compound  space group  method  result
Ca6Ag5Ga  Cmmm  ML-r2SCAN  plasma frequency 4.58 eV
Sr5CdAl3  P6_3/mcm  ML-r2SCAN  plasma frequency 2.27 eV
YbNiIn4  Cmcm  ML-r2SCAN  plasma frequency 4.25 eV
LuC2  I4/mmm  ML-r2SCAN  plasma frequency 7.44 eV
CaAlGe  Pnma  ML-r2SCAN  plasma frequency 3.62 eV
Pt3InC2  R-3m  ML-r2SCAN  plasma frequency 4.57 eV
Y4Ga2Sn5  P2/m  ML-r2SCAN  plasma frequency 3.61 eV
Pt7InSb2  P-31c  ML-r2SCAN  plasma frequency 3.86 eV
BaAl2Au3  Cm  ML-r2SCAN  plasma frequency 3.86 eV
Ni3SrGe8P8  P4/mmm  ML-r2SCAN  plasma frequency 3.04 eV
NdCaY2Cu2  P-3m1  ML-r2SCAN  plasma frequency 2.70 eV
SrCuBi2  Cmmm  ML-r²SCAN+rVV10  plasma frequency 4.73 eV
Rh8Zn5C4  Cmmm  ML-r2SCAN  plasma frequency 3.14 eV
Hf3Co8Pt  R3m  ML-r2SCAN  plasma frequency 2.42 eV
Pb3Ni  Pnma  ML-r2SCAN  plasma frequency 3.89 eV
RhPd2CrAl4  R-3m  ML-r2SCAN  plasma frequency 4.10 eV
CaAg2Zn2  I4/mmm  ML-r2SCAN  plasma frequency 6.60 eV
LiAmTiCu3O7  R3m  ML-r2SCAN  plasma frequency 0.64 eV
MoPt2Si3  Pmc2_1  ML-r2SCAN  plasma frequency 3.47 eV
Zn2In2Ga  P4/mbm  ML-r2SCAN  plasma frequency 8.53 eV
Y3Rh2Au3  P-62m  ML-r2SCAN  plasma frequency 3.84 eV
La3Pt2Al4  C2/m  ML-r2SCAN  plasma frequency 2.77 eV
LuAlSi  P4/nmm  ML-r2SCAN  plasma frequency 4.56 eV
La3Y9Zn8Ga12  Pbam  ML-r2SCAN  plasma frequency 2.02 eV
RbLi2In8Hg2Te7  R3m  ML-r²SCAN+rVV10  plasma frequency 1.51 eV
Cu2PdSi2  P4/mbm  ML-r2SCAN  plasma frequency 4.95 eV
CaRu4P12 skutterudite  -  ML-r2SCAN  plasma frequency 1.73 eV
LiLa3Rh8  R3m  ML-r2SCAN  plasma frequency 3.65 eV
Ba2Cu5Bi7S16  I4/m  ML-r2SCAN  plasma frequency 1.35 eV
Na6CuSe4  I-42m  ML-r2SCAN  plasma frequency 1.35 eV
Ca5YPt6  Cmmm  ML-r2SCAN  plasma frequency 4.64 eV
InGe4Bi  C2/m  ML-r²SCAN, from the Fermi surface  mean plasma frequency 3.80 eV